These calculated values have been blurred a little, so none is exact

compound & symmetry & case & functional & remark & result \\
\hline
bixbyite In$_{2}$O$_{3}$ & - & Al–N complex (AlIn–NO) & approximate HSE06 & the host may rearrange around Al_In–N_O(+3) & complex binding energy (positive if bound) for Fermi energy at mid-gap 1.26 eV \\
polar orthorhombic HfO$_{2}$ & #29 & Ta–H complex (Ta$_\text{Hf}$–H$_\text{i}$) & approximate HSE06 & - & (2+/0) defect level above the top of the valence band 4.34 eV \\
diamond-cubic Si & #227 & Te–vacancy pair moving on the Si sublattice, neutral charge state, unpaired electrons: 2 & approximate r2SCAN & If the spin changes on the way, to 0 unpaired electrons, the barrier in r2SCAN could be as low as 1.95 eV; If the spin changes on the way, to 0 unpaired electrons, the barrier in HSE06 could be as low as 1.97 eV & migration barrier in all three dimensions 2.22 eV \\
HfZrO$_{4}$ & #7 & N–Y complex (NO–YZr), chemically ordered alloy & approximate HSE06 & - & complex binding energy (positive if bound) for neutral pair from neutral constituents 1.46 eV \\